Formula	Symmetry	System	Theory	Remark	Result
Bi₂InTe₄F(101̄) slab	C2/m, monoclinic	-	ML-r2SCAN+rVV10	-	VBM depth below vacuum 5.35 eV
a-B₀.₆₅Al₀.₃₅OxNy (N/(N+O) = 0.76)	-	-	ML-r2SCAN with HSE06's shift	a learned potential made the glass; this method failed a lab check	predicted Tauc band gap 4.46 eV
Cu₄SiP₈	I4₁/a, tetragonal	vacancy on the Si sublattice (V(Si))	ML-DFT-HSE06	further charges may be stable	charge-state transition level (−/0) referenced to the VBM 0.69 eV
single-layer ZrS₃ contacted by graphite	-	-	ML-r2SCAN+rVV10	-	work per unit area to rigidly separate the interface 0.32 J/m2
RbNpO₄	P2₁/c, monoclinic	-	ML-DFT-r2SCAN	-	bulk elastic modulus 39.4 GPa
monolayer GeS on Re(0001)	-	-	ML-r2SCAN+rVV10	-	work per unit area to rigidly separate the interface 2.74 J/m2
Ba₀.₅Sr₀.₅Hf₀.₂₅Ge₀.₇₅O₃/PbTiO₃ heterojunction, pseudomorphic on BiSc₀.₂₅Lu₀.₇₅O₃(001)	-	-	an ML model of a dielectric-dependent hybrid+SOC	this method failed a lab check	valence-band offset (Ba₀.₅Sr₀.₅Hf₀.₂₅Ge₀.₇₅O₃ minus PbTiO₃) -0.98 eV
Ge2N2O	Cmc21	O vacancy	ML-DFT-HSE06	further charges may be stable	charge-state transition level (−/0) referenced to the VBM 4.36 eV
Na₂Pa₂CuAgSe₆	C2/c, monoclinic	-	ML-r2SCAN+rVV10	-	elastic shear modulus 19.9 GPa
a-Al₀.₅₂Hf₀.₂₄Lu₀.₁₉Zr₀.₀₅O₁.₆₄₅	-	-	ML-r2SCAN+rVV10	a learned potential made the glass	dens. 6.36 g/cm3
ScTiNbB6	R3m	neutral B vacancy, B-rich	ML-DFT-r2SCAN	-	ΔE_f 3.06 eV
HfZr₃O₈	P1, triclinic	H interstitial defect (Hᵢ)	an ML model of the study of a defect (r2SCAN, against HSE06's band edges)	further charges may be stable	defect formation energy at mid-gap under the most favorable growth conditions 0.96 eV